Surrogate-model predictions

When CuPd(110) bonded to BN(110) (zinc blende type) is calculated with estimated r2SCAN+rVV10 (remark: this method failed its lab check), the reversible work per unit area to separate the interface into two free surfaces is 1.62 J/m2.
We ran estimated r2SCAN+rVV10 on a La(0001) (P6₃/mmc)/Nb₅Te₄(110) (I4/m) stack and found that its work per unit area to separate the interface into two free surfaces is 1.71 J/m2.
When a MoS₂(0001) (P6₃/mmc)/AlInN₂(100) (Pmc2₁) [wurtzite (11-20)] stack is calculated with estimated r2SCAN+rVV10, the work per unit area to separate the interface into two free surfaces is 0.46 J/m2.
When Fm-3m TiN(100) on P63/mmc TiSe(10-10) is calculated with estimated r2SCAN+rVV10, the work per unit area to separate the interface into two free surfaces is 0.7 J/m2.
When a V₃Si(111) (Pm3̄n)/NbTe₂(201̄) (C2/m) stack is calculated with estimated r2SCAN+rVV10, the work per unit area to separate the interface into two free surfaces is 2.36 J/m2.
When a TaB₂(101̄1) (P6/mmm)/HoNiSb(110) (F4̄3m) stack is calculated with estimated r2SCAN+rVV10 (remark: this method failed a lab check: work of separation), the work per unit area to separate the interface into two free surfaces is 2.35 J/m2.
We ran estimated r2SCAN+rVV10 on a Hf₃Si₂(110) (P4/mbm)/LaSn₃(100) (Pm3̄m) stack and found that its work per unit area to separate the interface into two free surfaces is 2.96 J/m2.
When P21212 Pd7Se4(010) on Pnma LaLuO3(001) is calculated with estimated r2SCAN+rVV10 (remark: this method failed a lab check: work of separation), the work per unit area to separate the interface into two free surfaces is 1.25 J/m2.